Estimated by a model fitted to DFT

Task: estimate the surrogate HSE06 result for a substitutional Mg impurity at the Al site adjacent to a substitutional Mo impurity at the Al site (MgAl–MoAl) in wurtzite aluminum nitride (P6$_3$mc, no. 186).
Answer: pairing energy for (Mg$_{\mathrm{Al}}$-Mo$_{\mathrm{Al}}$) (q = -2) from Mg$_{\mathrm{Al}}$ (q = -1) + Mo$_{\mathrm{Al}}$ (q = -1) (energy released on pairing) -0.41 eV

Q: What does surrogate HSE06 give for Sc on Y's site next to interstitial Co in cubic Y2O3 (Ia-3)?
A: The pairing energy for (Sc$_{\mathrm{Y}}$-Co$_{\mathrm{i}}$) (q = +1) from Sc$_{\mathrm{Y}}$ (q = 0) + Co$_{\mathrm{i}}$ (q = +1) (energy released on pairing) is 0.26 eV.

Task: estimate the ML-estimated r²SCAN result for vacancy-assisted diffusion of substitutional Ag on Zn sites in zinc blende ZnTe (F-43m, no. 216) (3- charge state).
Answer: migration barrier 1.28 eV

Task: estimate the estimated HSE06 result for a substitutional Ag impurity at the Hf site adjacent to a N interstitial defect (Ag$_{\mathrm{Hf}}$–N$_{\mathrm{i}}$) in m-hafnium dioxide (remark: shallow levels aren't counted).
Answer: acceptor ionization energy (0/−) 2.12 eV

Task: estimate the estimated r²SCAN result for F migration by the vacancy mechanism in GaAs (F-43m) (zinc-blende, on As's site, paired with a vacancy of As, charge +3).
Answer: migration barrier 2.31 eV

Task: estimate the ML-HSE06 result for a substitutional P impurity at the W site adjacent to a substitutional Zr impurity at the W site (PW–ZrW) in 2H-tungsten disulphide (P6$_3$/mmc, no. 194).
Answer: pairing energy for (P$_{\mathrm{W}}$-Zr$_{\mathrm{W}}$) (q = -1) from P$_{\mathrm{W}}$ (q = 0) + Zr$_{\mathrm{W}}$ (q = -1) (energy released on pairing) 0.46 eV

Task: estimate the ML-HSE06 result for Ti$_{\mathrm{i}}$ diffusion in ordered zinc blende InGaAs$_2$ (P-4m2, no. 115) (4+ charge state).
Answer: migration barrier 1.6 eV

Task: estimate the ML-HSE06 result for Ge migration by the interstitial mechanism in SnO (P4/nmm) (tetragonal, charge +4).
Answer: migration barrier 1.26 eV

Task: estimate the surrogate HSE06 result for a substitutional Zn impurity at the Si site adjacent to a missing Si atom (ZnSi–VSi) in zirconium orthosilicate (ZrSiO$_4$) (I4$_1$/amd, no. 141).
Answer: pairing energy for (Zn$_{\mathrm{Si}}$-V$_{\mathrm{Si}}$) (q = -1) from Zn$_{\mathrm{Si}}$ (q = -1) + V$_{\mathrm{Si}}$ (q = 0) (energy released on pairing) 0.92 eV

Q: What does surrogate r²SCAN give for N$_{\mathrm{i}}$ diffusion in bixbyite indium sesquioxide (Ia-3, no. 206) (1- charge state)?
A: The migration barrier is 1.68 eV.

Q: What does ML-HSE06 give for Mg on La's site next to interstitial C in rhombohedral LaAlO3 (R-3c)?
A: The pairing energy for (Mg$_{\mathrm{La}}$-C$_{\mathrm{i}}$) (q = -1) from Mg$_{\mathrm{La}}$ (q = -1) + C$_{\mathrm{i}}$ (q = 0) (energy released on pairing) is 1.02 eV.

Task: estimate the estimated HSE06 result for a Na interstitial defect adjacent to a Na interstitial defect (Na$_{\mathrm{i}}$–Na$_{\mathrm{i}}$) in zinc blende aluminum arsenide.
Answer: pairing energy for (Na$_{\mathrm{i}}$-Na$_{\mathrm{i}}$) (q = +2) from Na$_{\mathrm{i}}$ (q = +1) + Na$_{\mathrm{i}}$ (q = +1) (energy released on pairing) -0.3 eV

Task: estimate the estimated HSE06 result for Re on Cu's site next to Ta on Cu's site in Cu2O (Pn-3m) (remark: shallow levels aren't counted).
Answer: trap level E$_t$ − E$_v$ (3+/2+) 0.43 eV

Task: estimate the surrogate HSE06 result for a substitutional Sn impurity at the Ga site adjacent to a Be interstitial defect (Sn$_{\mathrm{Ga}}$–Be$_{\mathrm{i}}$) in alpha-gallium(III) nitride.
Answer: pairing energy for (Sn$_{\mathrm{Ga}}$-Be$_{\mathrm{i}}$) (q = +1) from Sn$_{\mathrm{Ga}}$ (q = +1) + Be$_{\mathrm{i}}$ (q = +2) + 2 e⁻ (energy released on pairing) 0.06 eV

Task: estimate the ML-r²SCAN result for P$_{\mathrm{i}}$ diffusion in 4H-silicon carbide (P6$_3$mc, no. 186) (1+ charge state).
Answer: migration barrier 1.47 eV

Task: estimate the ML-HSE06 result for interstitial Cu next to interstitial Na in diamond cubic Si (Fd-3m).
Answer: pairing energy for (Cu$_{\mathrm{i}}$-Na$_{\mathrm{i}}$) (q = +2) from Cu$_{\mathrm{i}}$ (q = +1) + Na$_{\mathrm{i}}$ (q = +1) (energy released on pairing) -0.23 eV